The (001) surface of CaAsOF5 (P1) (from the bulk band edges) was studied in ML-DFT (r2SCAN), where its ionization potential equals 9.19 eV. Bi$_{12}$InO$_{24}$Y$_{3}$ (102) (I$\bar{4}$2m) (from the bulk band edges) was studied in ML-DFT (r2SCAN), where its ionization potential equals 5.26 eV. Within ML-hybrid DFT (HSE06), Ag$_{2}$BeS$_{4}$Si (110) (I$\bar{4}$) (from the bulk band edges) is found to have an ionization potential of 6.67 eV. The (10$\bar{1}$1) surface plane of molybdenum trioxide (MoO$_{3}$) (R$\bar{3}$c) (from the bulk band edges) was studied in ML-hybrid DFT (HSE06), where its ionization potential equals 9.37 eV. Within ML-hybrid DFT (HSE06), MgMnO$_{4}$Sc (111) (P2$_{1}$2$_{1}$2$_{1}$) (from the bulk band edges) is found to have an ionization potential of 6.09 eV. Within ML-hybrid DFT (HSE06), Bi$_{6}$Cl$_{6}$MoO$_{9}$ (001) (P2$_{1}$/m) (from the bulk band edges) is found to have an ionization potential of 8.10 eV. The (110) surface of SnGe2O6 (C2/c) (from the bulk band edges) was studied in ML-hybrid DFT (HSE06), where its ionization potential equals 8.74 eV. S$_{4}$SbTb (101) (I4$_{1}$/acd) (from the bulk band edges) was studied in ML-hybrid DFT (HSE06) (remark: 4f levels left out), where its ionization potential equals 6.36 eV. Within ML-r2SCAN+rVV10, the (0001) surface of RbSbTe2 (R-3m) (from the bulk band edges) is found to have an ionization potential of 2.08 eV. Within ML-hybrid DFT (HSE06), the (100) surface plane of zinc metatitanate (ZnTiO$_{3}$) (P1) (from the bulk band edges) is found to have an ionization potential of 7.69 eV. NiO$_{5}$Zn$_{4}$ (100) (I$\bar{4}$m2) (from the bulk band edges) was studied in ML-hybrid DFT (HSE06), where its ionization potential equals 6.49 eV. Al$_{2}$CaGe$_{2}$S$_{8}$ (10$\bar{1}$1) (P$\bar{3}$) (from the bulk band edges) was studied in ML-DFT (r2SCAN), where its ionization potential equals 6.90 eV. C$_{6}$H$_{4}$Cl$_{3}$CsN$_{2}$O$_{3}$ (10$\bar{4}$) (P2$_{1}$/m) (from the bulk band edges) was studied in ML-r2SCAN+U, where its ionization potential equals 5.93 eV. Within ML-DFT (r2SCAN), the (01-15) surface of CaGa2Sb2O7 (R32) (from the bulk band edges) is found to have an ionization potential of 6.21 eV. The (101) surface plane of germanium telluride (GeTe) (Pnma) (from the bulk band edges) was studied in ML-r2SCAN+rVV10, where its ionization potential equals 4.56 eV. Within ML-hybrid DFT (HSE06), the (010) surface of Ca4V5Ag5Cl12F12 (C2/m) (from the bulk band edges) is found to have an ionization potential of 5.24 eV. The (001) surface of WGe2O6 (C2/c) (from the bulk band edges) was studied in ML-r2SCAN+U, where its ionization potential equals 6.47 eV. Ag$_{2}$HgS$_{2}$Se$_{2}$Si (100) (C2) (from the bulk band edges) was studied in ML-r2SCAN+rVV10, where its ionization potential equals 5.16 eV. The (100) surface plane of aluminum hydroxide (Al(OH)$_{3}$) (P2$_{1}$/c) (from the bulk band edges) was studied in ML-hybrid DFT (HSE06), where its ionization potential equals 7.48 eV. The (01$\bar{1}$2) surface plane of actinium oxyfluoride (AcOF) (R$\bar{3}$m) (from the bulk band edges) was studied in ML-DFT (r2SCAN), where its ionization potential equals 5.60 eV. Within ML-DFT (r2SCAN), the (001) surface plane of gallium phosphate (GaPO$_{4}$) (C222$_{1}$) (from the bulk band edges) is found to have an ionization potential of 8.92 eV. The (010) surface of Rb2PtS2 (Immm) (from the bulk band edges) was studied in ML-r2SCAN+rVV10, where its ionization potential equals 4.68 eV. C$_{2}$CdN$_{2}$O$_{2}$ (01$\bar{1}$1) (P$\bar{3}$m1) (from the bulk band edges) was studied in ML-hybrid DFT (HSE06), where its ionization potential equals 7.63 eV. La$_{2}$O$_{6}$ZnZr (001) (P2$_{1}$/c) (from the bulk band edges) was studied in ML-hybrid DFT (HSE06), where its ionization potential equals 5.64 eV. Ag$_{2}$PbSe$_{4}$Si (010) (I222) (from the bulk band edges) was studied in ML-r2SCAN+rVV10, where its ionization potential equals 4.89 eV. Cs$_{3}$La$_{2}$O$_{27}$P$_{6}$Sb$_{3}$ (101) (C2/m) (from the bulk band edges) was studied in ML-hybrid DFT (HSE06), where its ionization potential equals 7.98 eV. BK$_{2}$LiS$_{3}$ (20$\bar{1}$) (C2) (from the bulk band edges) was studied in ML-hybrid DFT (HSE06), where its ionization potential equals 5.08 eV. Within ML-r2SCAN+U, BO$_{4}$Ti$_{2}$ (11$\bar{1}$) (P2$_{1}$/c) (from the bulk band edges) is found to have an ionization potential of 3.87 eV. Within ML-DFT (r2SCAN), Br$_{2}$Ca$_{2}$O$_{2}$Zn (116) (I4/mmm) (from the bulk band edges) is found to have an ionization potential of 5.10 eV. CuO$_{5}$S$_{2}$ (11$\bar{1}$) (C2/c) (from the bulk band edges) was studied in ML-hybrid DFT (HSE06), where its ionization potential equals 7.39 eV. Within ML-hybrid DFT (HSE06), O$_{6}$PtTa$_{2}$ (301) (Pmna) (from the bulk band edges) is found to have an ionization potential of 7.00 eV. ordered Mg$_{0.5}$Zn$_{0.5}$Te (11$\bar{1}$) (Cm) (from the bulk band edges) was studied in ML-hybrid DFT (HSE06), where its ionization potential equals 6.00 eV.